crystal & space group & case & functional & remark & result \\
\hline
hexagonal Y3ScCr2N6 & P-62m, no. 189 & - & ML-r2SCAN & - & estimated band gap 0.05 eV \\
rhombohedral BaYRhGa & R3m, no. 160 & - & ML-r2SCAN+rVV10 & - & plasma frequency 3.23 eV \\
monoclinic SrCa3N & P21/c, no. 14 & - & ML-r2SCAN+rVV10 & - & shear modulus 12.7 GPa \\
tetragonal AcOBr(001) deposited on hexagonal CdSe(11-20) & - & - & ML-r2SCAN+rVV10 with HSE06 band edges & - & valence offset (film less substrate) -1.39 eV \\
cubic Li2S(111) deposited on orthorhombic LaOS(110) & - & - & ML-r2SCAN+rVV10 with HSE06 band edges & - & valence offset (film less substrate) -1.29 eV \\
orthorhombic ZnBeTe2 & Pmc21, no. 26 & Be_Zn–Zn_Be double antisite, charge: 0 & ML-r2SCAN & - & energy to exchange two nearby atoms 0.03 eV \\
a-SiO2/a-HfO2 interface with Pm–Y oxide interlayer (cation ratio 50:50) & - & - & ML-r2SCAN & a learned potential made the glass; this method failed a lab check; the HfO2 is largely crystalline & threshold shift -0.484 V \\
monoclinic Li3Ta3OSe2F12 & Cc, no. 9 & - & ML-r2SCANh & without LO-TO splitting & highest zone-center phonon frequency 929 cm⁻¹ \\
a-Si-Ta-O-N (cation ratio Si:Ta = 74:26, N/(N+O) = 0.22) & - & - & ML-r2SCAN+rVV10 & a learned potential made the glass & formation energy -2.48 eV/atom \\
Pbcn Mo2C(010) on R-3m LaCuO2(01-12) & - & - & ML-r2SCAN+rVV10 with HSE06 band edges & this method failed a lab check & electron barrier 1.44 eV \\
PbSnO3/BaZrO3 on K0.5Ag0.5NbO3(001) & - & - & an ML model of a dielectric-dependent hybrid + spin-orbit coupling & this method failed a lab check & electron barrier from the first layer into the second 1.32 eV \\
monoclinic Rb2Ba6UPbO11 & Pm, no. 6 & - & ML-r2SCAN+rVV10 & - & mean electron effective mass 13.0 electron masses \\
K3Na12Cd3P7 & Cmcm & - & ML-r2SCAN and r2SCAN+rVV10 & - & static dielectric constant 14.3 \\
1L-SnS/Cu(110) & - & - & ML-r2SCAN+rVV10 & - & unrelaxed work of separation 1.42 J/m² \\
BP(110) contacted by CaGe2 & - & - & ML-r2SCAN with HSE06 band edges & this method failed a lab check & electron barrier 1.44 eV \\
Pnnm OsP2(010) on Fm-3m HgF2(111) & - & - & ML-r2SCAN+rVV10 & this method failed a lab check & work of separation 1.94 J/m² \\